# ML estimates for real and hypothetical materials (not simulated directly)

ML-r²SCAN run on triclinic Rh₆CuAl₁₁O₂₄(010) surface (P1) finished: surface energy = 1.65 J/m²
ML-GGA-PBEsol run on tetragonal Y₂CaCSb(110) surface (P4/mmm) finished: surface energy = 0.91 J/m²
ML-r²SCAN run on rhombohedral HfLa₃N₄(0001) surface (R-3m) finished: surface energy = 1.17 J/m²
ML-r2SCAN+rVV10 run on Li2PbPaCl8 (P-1), (010) surface finished: surface energy = 0.24 J/m²